Neural-network predictions for possibly hypothetical materials (not simulated directly):

We ran ML-r2SCAN on CuAlVO$_4$ (Cmcm) and found that its elastic anisotropy (universal index) is 1.37.
We ran ML-r2SCAN on a neutral v$_{\mathrm{N}}$ center in SrAlGe$_5$O$_2$N$_7$ (P1) and found that its vacancy-induced change in total magnetic moment is 1.013 μB.
We ran ML-r2SCAN on Y$_3$NiPt (C2/m) and found that its solar absorptance at zero transmittance is 42.9 %.
When CaCuGa$_4$ (Cmcm) is calculated with ML-r2SCAN, the resistivity–mean free path product along the worst axis is 19.4 ×10⁻¹⁶ Ω m².